Estimates from a network trained on simulations for known or invented materials (not first-principles results):

crystal, symmetry, system, theory, result
Co2Si-type dinickel germanide, -, (100) face, ML-r²SCAN, r²SCAN adsorption energy of S -1.15 eV
Sc3Zr2Bi3, P63/mcm, (0001) face, ML-r²SCAN, *HCOO adsorption energy ΔE from r2SCAN -3.88 eV
PdRhTe3, P63mc, (10-10) surface, "ML-BEEF-vdW, on RPBE's structures", BEEF-vdW-computed energy of adsorption for CH3 1.03 eV
Rb6Ga3Sb4Rh3, R-3m, (0001) face, an ML model of the study of adsorption in HSE06+D4 (starting from r²SCAN+rVV10's structures), CO adsorption energy (HSE06+D4) -0.63 eV
Ta4Ru3Rh, Pmmm, (001) surface, ML-RPBE, E_ads(H) from RPBE -0.59 eV
La4GeSb2, I-42d, (102) face, ML-RPBE, RPBE-calculated adsorption energy E_ads for OH -2.30 eV
Ta20Ti6Sn4Ge5Te10, P-6m2, (0001) face, ML-RPBE, E_ads(H) from RPBE -0.55 eV
V3CrCoB4, Cm, (100) face, ML-r²SCAN, r²SCAN adsorption energy of H -1.14 eV
Sc2Pt3As5, Ibam, (101) face, ML-r²SCAN, *NH3 adsorption energy ΔE from r2SCAN -1.04 eV
MgGeV2O8, P2, (101) face, an ML model of the study of adsorption in HSE06 (starting from r²SCAN's structures), energy of adsorption of OH from the Heyd–Scuseria–Ernzerhof (HSE06) functional 1.81 eV
Co7As4Pt3Rh10, P3m1, (10-13) face, an ML model of the study of adsorption in HSE06 (starting from r²SCAN's structures), energy of adsorption of OH from the Heyd–Scuseria–Ernzerhof (HSE06) functional 0.05 eV
Pd3S2, P-31m, (10-11) face, ML-r²SCAN, *NH3 adsorption energy ΔE from r2SCAN -0.85 eV
LaCo2, P6/mmm, (11-20) face, ML-RPBE, E_ads(N) from RPBE -0.97 eV
Ba2In3O9, I23, (110) face, an ML model of the study of adsorption in HSE06+D4 (starting from r²SCAN's structures), ΔE_S* (HSE06+D4) -1.01 eV
LaPt12Cu21Zn2, R-3, (0001) surface, ML-RPBE, RPBE-calculated adsorption energy E_ads for OH -0.23 eV
Y6C2Se3S, C2/m, (001) surface, an ML model of the study of adsorption in HSE06 (starting from r²SCAN's structures), H adsorption energy (HSE06) -1.05 eV